monoclinic C₅H₈O₃S₂ in P2₁/c, monoclinic was studied in ML-r²SCAN+rVV10, where its predicted bandgap volume deformation potential αV equals 1.13 eV.
monoclinic In₂GeTe₆ in C2/c, monoclinic was studied in ML-r²SCAN+rVV10, where its predicted bandgap volume deformation potential αV equals 2.58 eV.
Within ML-r²SCAN, Ba2InAsO6 in P-1 is found to have a predicted bandgap volume deformation potential αV of -8.96 eV.
Within ML-r²SCAN+rVV10, triclinic C₃₀H₃₄Co₂Nb₄O₈ in P1̄, triclinic is found to have a predicted bandgap volume deformation potential αV of 0.02 eV.
triclinic B₈H₈Br₂ZnN₂S₂ in P1̄, triclinic was studied in ML-r²SCAN+rVV10, where its predicted bandgap volume deformation potential αV equals 0.88 eV.
Rb2ReBr6 in R-3 was studied in ML-r²SCAN+rVV10, where its predicted bandgap volume deformation potential αV equals 1.49 eV.
Within ML-r²SCAN+rVV10, PaOCl3 in C2/m is found to have a predicted bandgap volume deformation potential αV of 0.23 eV.
Within ML-r²SCAN, La4Si2O8NF in P21 is found to have a predicted bandgap volume deformation potential αV of -2.78 eV.
rhombohedral Fe₃P₇O₁₃At in R3c, rhombohedral was studied in ML-r²SCAN+U, where its predicted bandgap volume deformation potential αV equals 0.77 eV.
orthorhombic aluminum tungsten nitride (Al₂W₃N₆) in Cmcm, orthorhombic was studied in ML-r²SCAN, where its predicted bandgap volume deformation potential αV equals -1.42 eV.
CaMoON2 in C2221 was studied in ML-r²SCAN, where its predicted bandgap volume deformation potential αV equals 2.06 eV.
Within ML-r²SCAN+U, monoclinic scandium yttrium chromium oxide (ScY₃Cr₄O₁₂) in Pm, monoclinic is found to have a predicted bandgap volume deformation potential αV of -1.59 eV.
K2BeSb(SeH)Se3 in P-1 was studied in ML-r²SCAN+rVV10, where its predicted bandgap volume deformation potential αV equals 1.34 eV.
Within ML-r²SCAN, orthorhombic zinc indium scandium sulfide (ZnInScS₄) in Imma, orthorhombic is found to have a predicted bandgap volume deformation potential αV of 0.49 eV.
B11H16O3 in C2221 was studied in ML-r²SCAN+rVV10, where its predicted bandgap volume deformation potential αV equals 1.07 eV.
Within ML-r²SCAN+U, HfSn(BO3)2 in R-3 is found to have a predicted bandgap volume deformation potential αV of 3.24 eV.
Within ML-r²SCAN, rhombohedral barium bismuth gallium oxide (Ba₆Bi₂Ga₁₂O₂₇) in R3, rhombohedral is found to have a predicted bandgap volume deformation potential αV of -1.57 eV.
Within ML-r²SCAN, Ra2RuF8 in C2/m is found to have a predicted bandgap volume deformation potential αV of 0.20 eV.
Within ML-r²SCAN, tetragonal SnCuSbO₆ in P4₂nm, tetragonal is found to have a predicted bandgap volume deformation potential αV of -4.96 eV.
monoclinic C₆H₆F₄N₂O₃ in P2₁, monoclinic was studied in ML-r²SCAN+rVV10, where its predicted bandgap volume deformation potential αV equals 0.81 eV.
Within ML-r²SCAN+rVV10, monoclinic Mg₄Te₃S₈ in Pm, monoclinic is found to have a predicted bandgap volume deformation potential αV of 0.94 eV.
Within ML-r²SCAN, SrHfGe2O7 in P21/c is found to have a predicted bandgap volume deformation potential αV of -3.47 eV.
Within ML-r²SCAN, Fe6Cu22Sn5S4I24 in P-4m2 is found to have a predicted bandgap volume deformation potential αV of 0.35 eV.
orthorhombic thallium cobalt chloride (Tl₂CoCl₄) in Pnma, orthorhombic was studied in ML-r²SCAN+U, where its predicted bandgap volume deformation potential αV equals 2.05 eV.
Within ML-r²SCAN, YBO3 in Pnma is found to have a predicted bandgap volume deformation potential αV of -3.18 eV.
tetragonal MgCa₂PN in P4/mmm, tetragonal was studied in ML-r²SCAN, where its predicted bandgap volume deformation potential αV equals -0.50 eV.
orthorhombic niobium oxytrifluoride in P2₁2₁2₁, orthorhombic was studied in ML-r²SCAN, where its predicted bandgap volume deformation potential αV equals 0.09 eV.
C20H24CuN2O4 in P-1 was studied in ML-r²SCAN+rVV10, where its predicted bandgap volume deformation potential αV equals -0.01 eV.
Cl3Mo(PO4)6 in R3 was studied in ML-r²SCAN+U, where its predicted bandgap volume deformation potential αV equals -0.62 eV.
Al₂Ca₃Ge₃O₁₂ garnet was studied in ML-r²SCAN, where its predicted bandgap volume deformation potential αV equals -7.22 eV.
Within ML-r²SCAN, monoclinic scandium molybdenum nitride (ScMoN₃) in P2₁/m, monoclinic is found to have a predicted bandgap volume deformation potential αV of 0.69 eV.